According to ML-r²SCAN, Ag6NiMg5 (No. 71) has a Fermi velocity vF (rms) of 8.7 ×10⁵ m/s.
According to ML-r²SCAN, Y4Mg2GeAu (No. 123) has a Fermi velocity vF (rms) of 3.46 ×10⁵ m/s.
According to ML-r²SCAN, Mn5VSi2 (No. 139) has a Fermi velocity vF (rms) of 2.86 ×10⁵ m/s.
According to ML-r²SCAN, Ir2TaCa (No. 123) has a Fermi velocity vF (rms) of 4.87 ×10⁵ m/s.
According to ML-r²SCAN, Ga2Ni5La (No. 71) has a Fermi velocity vF (rms) of 3.95 ×10⁵ m/s.
According to ML-r²SCAN, V6ReB2Ir2Pd (R3) has a Fermi velocity vF (rms) of 1.95 ×10⁵ m/s.
According to ML-r²SCAN, ordered BaNi2In1.5Ga0.5 (No. 115) has a Fermi velocity vF (rms) of 4.30 ×10⁵ m/s.
According to ML-r²SCAN, Co3Nb2AsP4 (No. 81) has a Fermi velocity vF (rms) of 3.12 ×10⁵ m/s.
At the ML-r²SCAN level, CuTi3Sc2YbSi (No. 21) shows a Fermi velocity vF (rms) of 1.64 ×10⁵ m/s.
According to ML-r²SCAN, AgCr2Mg6 (No. 71) has a Fermi velocity vF (rms) of 4.55 ×10⁵ m/s.
At the ML-r²SCAN level, Pd2ErGe2 (No. 139) shows a Fermi velocity vF (rms) of 6.86 ×10⁵ m/s.
According to ML-r²SCAN, Zr2FeSc3 (P3m1) has a Fermi velocity vF (rms) of 1.99 ×10⁵ m/s.
According to ML-r²SCAN, Zn4ScZr3 (No. 166) has a Fermi velocity vF (rms) of 3.07 ×10⁵ m/s.
At the ML-r²SCAN level, MgAl3Zn (C2/c) shows a Fermi velocity vF (rms) of 11.1 ×10⁵ m/s.
According to ML-r²SCAN, LiNi2Y2 (No. 65) has a Fermi velocity vF (rms) of 4.09 ×10⁵ m/s.
At the ML-r²SCAN level, SrTe4Bi (No. 10) shows a Fermi velocity vF (rms) of 8.2 ×10⁵ m/s.
At the ML-r²SCAN level, Pd5As3 (I4/mcm) shows a Fermi velocity vF (rms) of 4.49 ×10⁵ m/s.
According to ML-r²SCAN, Li8CuPtAu2 (P2/m) has a Fermi velocity vF (rms) of 7.23 ×10⁵ m/s.
At the ML-r²SCAN level, Pt4GeCu10 (No. 166) shows a Fermi velocity vF (rms) of 7.22 ×10⁵ m/s.
At the ML-r²SCAN level, Ir2Y4Zr2B (No. 139) shows a Fermi velocity vF (rms) of 2.61 ×10⁵ m/s.
According to ML-r²SCAN, SnLa2SrC (No. 123) has a Fermi velocity vF (rms) of 3.62 ×10⁵ m/s.
At the ML-r²SCAN level, Zn2Ni3Ta (No. 200) shows a Fermi velocity vF (rms) of 3.05 ×10⁵ m/s.
According to ML-r²SCAN, CoFe2Nb3B (No. 227) has a Fermi velocity vF (rms) of 1.68 ×10⁵ m/s.
According to ML-r²SCAN, GaInBa3 (No. 12) has a Fermi velocity vF (rms) of 2.75 ×10⁵ m/s.
According to ML-r²SCAN, Zn4CrLa5 (No. 123) has a Fermi velocity vF (rms) of 3.24 ×10⁵ m/s.
According to ML-r²SCAN, Zr4VSn4Mo3 (Pnnm) has a Fermi velocity vF (rms) of 2.65 ×10⁵ m/s.
At the ML-r²SCAN level, Al3IrMo (No. 62) shows a Fermi velocity vF (rms) of 3.94 ×10⁵ m/s.
At the ML-r2SCAN+rVV10 level, Bi2Sn2Ca (No. 166) shows a Fermi velocity vF (rms) of 6.03 ×10⁵ m/s.
At the ML-r²SCAN level, USe4Rh (No. 216) shows a Fermi velocity vF (rms) of 1.81 ×10⁵ m/s.
According to ML-r2SCAN+rVV10, La5GeBi4 (I4/m) has a Fermi velocity vF (rms) of 3.99 ×10⁵ m/s.
According to ML-r²SCAN, VGe4 (P4/mmm) has a Fermi velocity vF (rms) of 5.09 ×10⁵ m/s.
At the ML-r²SCAN level, Rh8Co2Cr (No. 12) shows a Fermi velocity vF (rms) of 2.87 ×10⁵ m/s.